Estimated by a model fitted to DFT

[ML-r²SCAN+rVV10] rhombohedral PdCoO2(01-12)/rhombohedral NaLuS2(0001) (remark: this method failed a lab check: work of separation): work of separation per unit area = 0.59 J/m^2
[ML-r²SCAN+rVV10] Zr(0001)/Nb-terminated Nb2AlC(0001) interface (remark: this method has passed no lab check, and failed one on pairs that react): interface separation energy = 4.56 J/m^2
[ML-r²SCAN+rVV10] tetragonal Zr2Si(001)/orthorhombic CaBr2(010) (remark: this method failed a lab check: work of separation): work of separation per unit area = 0.76 J/m^2
[ML-r²SCAN+rVV10] I4/mmm TiAl3(001) on R-3m RbPrSe2(10-14) (remark: this method failed a lab check: work of separation): work of separation per unit area = 0.97 J/m^2
[ML-r²SCAN+rVV10] P4/mmm NbIr(101) on Pm-3m FeNi3(111): work of separation per unit area = 4.61 J/m^2
[ML-r²SCAN+rVV10] cubic LaPt2(110)/orthorhombic AlGaN2(100) [wurtzite (11-20)] (remark: this method failed a lab check: work of separation): work of separation per unit area = 2.15 J/m^2
[ML-r²SCAN+rVV10] R-3m SrNiF6(11-20) on R-3m KErS2(0001): work of separation per unit area = 0.84 J/m^2
[ML-r²SCAN+rVV10] tetragonal MoO2(100)/orthorhombic Ca3VN3(010) (remark: this method failed a lab check: work of separation): work of separation per unit area = 1.48 J/m^2
[ML-r²SCAN+rVV10] I4/mmm Gd2BiO2(103) on R32 Ni3S2(01-12): work of separation per unit area = 1.74 J/m^2
[ML-r²SCAN+rVV10] Pm-3m MgAu(111) on R-3m RbLuS2(10-14) (remark: this method failed a lab check: work of separation): work of separation per unit area = 0.75 J/m^2
[ML-r²SCAN+rVV10] tetragonal NbAs(001)/cubic Lu2Sn2O7(110) (remark: this method failed a lab check: work of separation): work of separation per unit area = 2.12 J/m^2
[ML-r²SCAN+rVV10] Pm-3m LaPb3(100) on I41/a CaWO4(101) (remark: this method failed a lab check: work of separation): work of separation per unit area = 0.83 J/m^2
[ML-r²SCAN+rVV10] hexagonal NbSi2(10-10)/cubic AgSbF6(110) (remark: this method failed a lab check: work of separation): work of separation per unit area = 2.91 J/m^2
[ML-r²SCAN+rVV10] tetragonal Bi2O2Te(103)/orthorhombic Sr2Nb2O7(010): work of separation per unit area = 0.55 J/m^2
[ML-r²SCAN+rVV10] P4/mmm NbIr(100) on P63/mmc TaS2(0001): work of separation per unit area = 2.99 J/m^2
[ML-r²SCAN+rVV10] monoclinic MoO2(100)/hexagonal CuScO2(10-10) (remark: this method failed a lab check: work of separation): work of separation per unit area = 0.99 J/m^2
[ML-r²SCAN+rVV10] Fd-3m HfW2(110) on Im-3 CoSb3(110) (remark: this method failed a lab check: work of separation): work of separation per unit area = 3.59 J/m^2
[ML-r²SCAN+rVV10] cubic NbO(100)/tetragonal AgLaOS(001) (remark: this method failed a lab check: work of separation): work of separation per unit area = 2.22 J/m^2
[ML-r²SCAN+rVV10] Pd(111)/Ta2Si(112) interface (remark: this method has passed no lab check, and failed one on pairs that react): interface separation energy = 4.54 J/m^2
[ML-r²SCAN+rVV10] trigonal Ta2C(10-10)/tetragonal NbP(101): work of separation per unit area = 4.81 J/m^2
[ML-r²SCAN+rVV10] P4/nmm Ta2Se(001) on P4/nmm LaOBr(001) (remark: this method failed a lab check: work of separation): work of separation per unit area = 0.26 J/m^2
[ML-r²SCAN+rVV10] Ga(010)/TaC(110) interface (remark: this method has passed no lab check, and failed one on pairs that react): interface separation energy = 3.02 J/m^2
[ML-r²SCAN+rVV10] Fm-3m Al(110) on Pm-3m Fe4N(110): work of separation per unit area = 4.63 J/m^2
[ML-r²SCAN+rVV10] tetragonal Fe2B(211)/trigonal GeO2(10-10) (remark: this method failed a lab check: work of separation): work of separation per unit area = 2.65 J/m^2
[ML-r²SCAN+rVV10] Al(001)/LaInO3(010) interface (remark: this method failed a lab check: a work of adhesion's change between two substrates): interface separation energy = 2.94 J/m^2
[ML-r²SCAN+rVV10] cubic KZnF3(110)/cubic K2Te(110): work of separation per unit area = 0.74 J/m^2
[ML-r²SCAN+rVV10] cubic ScB12(110)/monoclinic BiVO4(010) (remark: this method failed a lab check: work of separation): work of separation per unit area = 2.25 J/m^2
[ML-r²SCAN+rVV10] cubic LiZn(111)/hexagonal Nb2AlC(0001): work of separation per unit area = 2.59 J/m^2
[ML-r²SCAN+rVV10] tetragonal TaO2(100)/orthorhombic IrGe(011): work of separation per unit area = 0.76 J/m^2
[ML-r²SCAN+rVV10] P63/mmc Ti2InN(0001) on R-3m PtTe(0001): work of separation per unit area = 2.72 J/m^2
[ML-r²SCAN+rVV10] Pm-3m MgAu(111) on Pm-3m YPd3(110): work of separation per unit area = 3.09 J/m^2
[ML-r²SCAN+rVV10] cubic CaTe(100)/tetragonal LaCuOS(001): work of separation per unit area = 0.89 J/m^2